Q: What does ML-r²SCAN give for the (101) surface of Sc2Cu2Sn (P4/mbm)?
A: The specific surface energy is 1.43 J/m².

Q: What does ML-r2SCAN+rVV10 give for a Sn2NaBa6Sb2Te5(130) slab (Cmmm)?
A: The specific surface energy is 0.47 J/m².